Predictions of a model fitted to DFT for real and hypothetical materials:

Ca2Y2In2IrRh in Cmmm / ML-DFT (r2SCAN) / C11 102 GPa
PtAu6Zn in Amm2 / ML-DFT (r2SCAN) / C11 193 GPa
FeMn2P in Pnma / ML-DFT (r2SCAN) / C11 224 GPa
KTa3NbN7 in P-6m2 / ML-DFT (r2SCAN) / C11 294 GPa
Ba2SrMg6In6C3 in P1 / ML-DFT (r2SCAN) / C11 78 GPa
YScAsS in R3m / ML-DFT (r2SCAN) / C11 165 GPa
Mn4GeSb in Pm-3 / ML-DFT (r2SCAN) / C11 127 GPa
BaGeIrO6 in P312 / ML-r2SCAN and HSE06 / C11 220 GPa
Ag4Au4Sb in I4/mmm / ML-DFT (r2SCAN) / C11 150 GPa
ZnBeGe2N4 in Pmn21 / ML-DFT (r2SCAN) / C11 386 GPa
V2Ni9Zn in P-4m2 / ML-DFT (r2SCAN) / C11 319 GPa
Y2Ni3CuGa4 in P-4m2 / ML-DFT (r2SCAN) / C11 156 GPa